* Mg3YAu4 in P4/mmm: ML-r2SCAN meta-GGA formation energy with spin-orbit coupling -0.70 eV/atom
* Cs2LiAs in Cmcm: ML-r²SCAN+rVV10 minimum lattice thermal conductivity 0.251 W/(m K)